Values estimated by a neural network for real and hypothetical materials

At the ML-r2SCAN+D3 level, amorphous Sb8Ge13Se70S9 (remark: a learned potential made the glass) shows a formation energy E_f of -0.07 eV/atom.

According to ML-r2SCAN, amorphous La44As37Ta19 oxide (remark: a learned potential made the glass) has a formation energy E_f of -2.93 eV/atom.

At the ML-r2SCAN level, InFe3CoIr2 (space group F-43m) shows an unscreened plasma frequency of 4.65 eV.

At the ML-r2SCAN level, a-Al₀.₅₃B₀.₂₆Si₀.₂₁O₁.₄₄₂N₀.₁₀₉ (remark: a learned potential made the glass) shows a static relative permittivity of 6.22.

According to ML-PBEsol, a (101)-oriented surface of PbCsPO₄ (space group Pnma) has an ionization potential (IP) of 4.99 eV.

At the ML-r2SCAN level, Cr₂WSi₆ (space group C222) shows a ΔE_f of -0.23 eV/atom.

At the ML-r2SCAN level, the a-Al₂O₃/V₃Pd interface (remark: a learned potential made the glass; this method failed a lab check) shows an effective work function of the metal on the dielectric of 4.14 eV.

At the ML-r2SCAN level, Au₃AgBa₄ (space group Pm) shows a bulk modulus B_0 of 31.1 GPa.

According to ML-r2SCAN+rVV10, ML Sb₂Te₃ contacted by RhTe₂ has an unrelaxed interfacial cleavage energy of 0.35 J m-2.

At the ML-LDA level, a (0001)-oriented surface of Hf₄AsAlC₂ (space group P6̄m2) shows a surface energy σ of 2.02 J m-2.

At the ML-r2SCAN+rVV10 with HSE06 band edges level, Fm-3m Au(111) on Pnnm In4Se3(010) (remark: this method failed a lab check) shows a φ_Bn of 0.32 eV.

At the ML-r2SCAN+rVV10 level, a-In₂O₃–Ga₂O₃–SnO₂ (42.6 mol% In₂O₃, 21.3 mol% Ga₂O₃, 36.1 mol% SnO₂) (remark: a learned potential made the glass) shows a ΔE_f of -1.83 eV/atom.

According to ML-r2SCAN, the interface between VH₂ and ZnS(001) has an interfacial energy σ of 0.89 J m-2.

According to ML-r2SCAN+rVV10 with HSE06 band edges, a film of hexagonal MgB₂(0001) on trigonal CaI₂(0001) (remark: this method failed a lab check) has a φ_Bn of 1.97 eV.

According to ML-r2SCAN+D3, amorphous As20Sb80 (remark: a learned potential made the glass) has a formation energy E_f of 0.00 eV/atom.

According to ML-PBEsol, CoTaGe₂ (space group P4/nmm) has a ρ(300 K) of 36.3 μΩ cm.